Approximate values from a learned model for materials that may not exist (not first-principles results)

amorphous Si–La–Sc–O–N (26.8 at.% Si, 6.5 at.% La, 5 at.% Sc, 43.2 at.% O and 18.5 at.% N) | ML-DFT-HSE06 (remark: a learned potential made the glass) | estimated Eg including tail states 4.44 eV
amorphous ScGaSbTeS (atomic ratio Sc:Ga:Sb:Te:S = 16:10:7:51:16) | ML-DFT-HSE06 (remark: a learned potential made the glass) | estimated band gap Eg excluding band-tail states 1.67 eV